These calculated values have been blurred a little, so none is exact

formula & space group & case & method & remark & result \\
\hline
ferroelectric orthorhombic HfO2 & - & C_O-F_O pair & approximate HSE06 & the host may rearrange around C_O–F_O(+5); C_O–F_O(+5) may not be converged; the host may rearrange around C_O(+4) & binding energy (positive if they attract) (C_O(+4) + F_O(+1) → C_O–F_O(+5)) -0.32 eV \\
alpha-Al2O3 & R-3c & Ge on Al's site next to Ti on Al's site & approximate HSE06 & - & binding energy of the +2 complex 0.17 eV \\